Estimates, from a fitted model

Columns: ML-estimated highest phonon frequency [cm⁻¹]; ML-estimated total thermal conductivity [W/(m K)]; ML-estimated formation enthalpy [eV per atom]; ML-estimated coefficient of linear thermal expansion [10⁻⁶/K]; ML-estimated modulus of compression [GPa]
S4I2, 477 1.98 0.01 33.2 10.5
Fe₅.₇Pb₁₃.₃As₁₀Cl₁₈, 300 0.77 -0.74 19.0 36.5
Cu₇Se₄, 222 2.82 -0.19 16.3 79
C₀.₃₁Ru₀.₆₉, 663 16.5 0.11 7.9 308
NbN₂O, 997 10.4 -1.20 6.5 177
Ti₉Cu₃B₂Pd, 559 10.4 -0.38 10.4 149
SmAsS₄, 441 1.72 -1.03 12.2 40.0
Tb2MnBaO6, 689 1.79 -3.22 10.0 140
Y₄NaHO₇, 1156 1.94 -3.34 12.2 113
CsAlAsHO5, 1854 1.83 -2.17 15.2 43.9
FeNaSb, 249 4.21 -0.25 24.3 42.6
Rb3Ni2F9, 570 1.55 -2.47 26.9 27.4
Ga₂NiSe₄, 309 3.68 -0.66 11.9 39.1
Ti₂Nd₂O₅Se₂, 630 2.47 -3.09 9.7 108
GaSrAsO, 595 3.64 -1.76 11.9 68
rhombohedral CsCdCl₃O₆ [R3, no. 146], 923 1.03 -0.59 32.8 22.0
In₀.₉₅Sm₀.₀₅Te, 137 0.69 -0.44 20.3 31.8
Co₂AsBrO₄, 832 3.10 -1.31 12.5 63
cubic CeBC₃ [Pm-3m, no. 221], 1708 13.7 -0.33 8.0 136
Mg₀.₉₃Fe₀.₀₇O, 511 11.3 -2.98 11.5 165
tetragonal Sn₃Tb₂K₂O₁₀ [I4/mmm, no. 139], 753 3.40 -2.59 8.8 145
SrMgH₄, 1377 4.20 -0.45 14.3 44.0
VEuSe₃, 265 1.03 -1.39 13.2 60
K₂NaSc₀.₉₉Fe₀.₀₁F₆, 515 2.47 -3.58 22.5 43.0
RbIF₄, 533 0.69 -2.00 38.9 16.6
C₇ClI₄, 1705 2.14 0.32 28.3 12.7
Fe₆Tl₄Ge₅Se₁₈, 315 0.85 -0.39 12.9 29.0
CoSb₀.₃Bi₁.₇Se₄, 225 0.76 -0.33 14.0 37.7
SnH₄I₃N, 2061 0.98 -0.39 27.4 10.8
Be₂Ba₃I₁₀, 375 0.57 -1.56 31.0 17.7
O₃Sr, 946 1.72 -1.64 23.0 70
KC₂O₄N₀.₈₅P₀.₁₅H₆S₂, 3194 1.06 -0.83 28.6 15.2